* Bi2Se2S in R-3m, V_Se, in the growth environment that most promotes this defect: ML-r2SCAN+rVV10 with HSE06 band edges (remark: further charges may be stable) defect formation energy at mid-gap 0.61 eV
* HfCu2Te3 in C2/m, Cr_Hf, in the growth environment that most promotes this defect: ML-r2SCAN with HSE06 band edges (remark: further charges may be stable) defect formation energy at mid-gap 0.33 eV
* BiSrBaLiSe in P63mc, Sr_Ba, in the growth environment that most promotes this defect: ML-r2SCAN with HSE06 band edges (remark: further charges may be stable) defect formation energy at mid-gap 0.03 eV
* Cd4Te3Se in P-43m, N_Te, in the growth environment that most promotes this defect: ML-r2SCAN+rVV10 with HSE06 band edges (remark: further charges may be stable) defect formation energy at mid-gap 2.83 eV